| formula | space group | case | theory | remark | result |
|---|---|---|---|---|---|
| Li3SbS3 | C2/c, #15 | - | ML-r2SCAN+rVV10 | - | shear modulus 16 GPa |
| WB2–CdS(000-1) interface | - | - | ML-r2SCAN with HSE06 band edges | this method failed a lab check | n-type Schottky barrier 0.2 eV |
| tetragonal Ti5Te4(100) on a tetragonal PrSF(001) substrate | - | - | ML-r2SCAN+rVV10 with HSE06 band edges | this method failed a lab check; 4f levels left out | n-type Schottky barrier -0.3 eV |
| ordered BeSn0.5Si0.5As2 | I-4, #82 | Y on the Si site | an ML model of the study of a defect (r2SCAN, against HSE06's band edges) | further charges may be stable | defect formation energy at mid-gap under the most favorable growth conditions 2.4 eV |
| β-In0.25Ga1.75O3/β-Y1.25La0.25Ga0.5O3 on β-Al0.25Ga1.75O3(010) | - | - | an ML model of a dielectric-dependent hybrid+SOC | this method failed a lab check | valence band offset E_v(β-In0.25Ga1.75O3) − E_v(β-Y1.25La0.25Ga0.5O3) -0.1 eV |
| Cs2Li14Pb3O14 | Immm | (001) surface, from the bulk band edges | ML-DFT-HSE06 | - | IP 4.3 eV |
| tetragonal ScPO4(100)/trigonal ZrSe2(0001) stack | - | - | ML-r2SCAN+rVV10 with HSE06 band edges | - | valence band offset E_v(ScPO4) − E_v(ZrSe2) -3.1 eV |
| fcc Co(100) on a rhombohedral Sb2Te3(0001) substrate | - | - | ML-r2SCAN+rVV10 with HSE06 band edges | this method failed a lab check | n-type Schottky barrier -0.2 eV |
| a-AlTaO4/InAlAs2 heterojunction | - | - | ML-r2SCAN with hybrid band edges | a learned potential made the glass; this method failed a lab check | conduction band discontinuity (AlTaO4 minus InAlAs2) 1.4 eV |
| Bi2Se3 | R-3m, #166 | C on the Bi site | ML-DFT-HSE06 | further charges may be stable | acceptor ionization energy (0/-1) 0.2 eV |
| Hf12Al4V4Ni9Pd3(013) surface | Pmmm, #47 | - | ML-DFT-r2SCAN | - | E_surf 2.2 J/m² |
| monolayer MoSe2/Cu(100) interface | - | - | ML-r2SCAN+rVV10 | - | unrelaxed work of separation W_sep 1.0 J/m² |
| PbHfO3/SrHfO3 interface on KNbO3(001) | - | - | an ML model of a dielectric-dependent hybrid+SOC | this method failed a lab check | conduction band offset E_c(SrHfO3) − E_c(PbHfO3) 2.2 eV |
| amorphous SiO2/HfO2 with an oxide layer of 75% Nb and 25% Tb | - | - | ML-DFT-r2SCAN | a learned potential made the glass; this method failed a lab check; the HfO2 is largely crystalline | ΔVt -0.17 V |
| IrPt on top of a-HfO2 | - | - | ML-DFT-r2SCAN | a learned potential made the glass; this method failed a lab check | effective metal work function 5.0 eV |
| Ag2Se4O13 | P-1 | - | ML-DFT-HSE06 | - | estimated band gap 2.7 eV |
| Hf3Ta2NbCu18 | P42mc, #105 | - | ML-DFT-r2SCAN | - | free-carrier plasma frequency 3.2 eV |
| Li3InO3 | P1, #1 | - | ML-r2SCAN+rVV10 | without LO-TO splitting | highest Γ-point phonon frequency 644 cm⁻¹ |
| BaSe3 | Aea2 | Tb on Ba's site, in the growth that favours it most | ML-r2SCAN+rVV10 with HSE06 band edges | further charges may be stable | defect formation energy at mid-gap 1.3 eV |
| Cs2Li2SiO4(01-1) surface | P-1, #2 | - | ML-DFT-r2SCAN | - | IP 3.2 eV |
| Ag4ScF7 | C2/m, #12 | - | ML-r2SCAN+U | without LO-TO splitting | highest Γ-point phonon frequency 530 cm⁻¹ |
| Ba4GeSe5(100) surface | I4, #79 | from the bulk band edges | ML-DFT-HSE06 | - | IP 4.8 eV |
| Co4Sc3BiCr4O16(30-1) surface | P2, #3 | - | ML-DFT-r2SCAN | - | E_surf 1.3 J/m² |
| LaBr2S in bilayer form | - | - | ML-r2SCAN+rVV10 | this method failed a lab check | ideal work of separation 0.25 J/m² |
| Tl2NaGaF6 | Fm-3m | - | ML-DFT-r2SCAN | - | estimated band gap 5.0 eV |
| Al3BiO6 | C2, #5 | - | ML-DFT-r2SCAN | - | effective mass of electrons 0.7 m0 |
| Ge/Ge0.34375Si0.65625 interface on Si0.25Ge0.75(001) | - | - | ML-HSE06+SOC | this method failed a lab check | conduction band offset E_c(Si0.65625Ge0.34375) − E_c(Ge) -0.4 eV |
| β-Al0.75In0.5Ga0.75O3/β-Al1.25Ga0.75O3 on β-Al1.25Ga0.75O3(010) | - | - | an ML model of a dielectric-dependent hybrid+SOC | this method failed a lab check | conduction band offset E_c(β-Al1.25Ga0.75O3) − E_c(β-Al0.75In0.5Ga0.75O3) 1.6 eV |
| amorphous Ti/Ta-doped Nb2O5 (17 cation % Ti and 5 cation % Ta) | - | - | ML-DFT-r2SCAN | a learned potential made the glass | ε(0) 25 |
| PtSn2–6H-SiC(000-1) interface | - | - | ML-r2SCAN with HSE06 band edges | this method failed a lab check | n-type Schottky barrier 1.1 eV |
| In0.0625Ga0.9375As0.625Sb0.375/Al0.75Ga0.25As0.375P0.625 interface on GaAs(001) | - | - | ML-HSE06+SOC | this method failed a lab check | valence band offset E_v(In0.0625Ga0.9375As0.625Sb0.375) − E_v(Al0.75Ga0.25As0.375P0.625) 1.2 eV |
| TaMg on top of a-HfO2 | - | - | ML-DFT-r2SCAN | a learned potential made the glass; this method failed a lab check | effective metal work function 3.3 eV |